Approximate values from a learned model for possibly hypothetical materials (not simulated directly):

With ML-r2SCAN+rVV10, we obtain for Ir(111) on B-ended HfB2(0001) (aluminium diboride structure) (remark: this method failed a lab check) a work of separation (WoS) of 4.85 J m-2.
With ML-r2SCAN+rVV10, we obtain for Ga(010) on Ti-ended TiB2(0001) (aluminium diboride structure) (remark: this method failed a lab check) a work of separation (WoS) of 3.80 J m-2.
With ML-r2SCAN+rVV10, we obtain for Ce(001) on Sr-ended SrHfO3(010) (orthorhombic perovskite structure) (remark: this method failed a lab check) a work of separation (WoS) of 1.23 J m-2.
With ML-r2SCAN+rVV10, we obtain for the AgMg(110)/TiO₂(001) (anatase structure) interface (remark: this method failed a lab check) a work of separation (WoS) of 1.40 J m-2.
With ML-r2SCAN+rVV10, we obtain for the Ta(110)/BaWO₄(001) (scheelite type) interface (remark: this method failed a lab check) a work of separation (WoS) of 1.56 J m-2.
Calculations on the TiAl(101)/NaCl(110) (rock salt type) interface with ML-r2SCAN+rVV10 (remark: this method failed a lab check) yield a work of separation (WoS) of 0.57 J m-2.
With ML-r2SCAN+rVV10, we obtain for the CuAu(101)/Al₂SiO₅(101) (andalusite type) interface (remark: this method failed a lab check) a work of separation (WoS) of 0.66 J m-2.
Calculations on the Na(110)/Ga₂O₃(100) (β-gallia structure) interface with ML-r2SCAN+rVV10 (remark: this method failed a lab check) yield a work of separation (WoS) of 0.73 J m-2.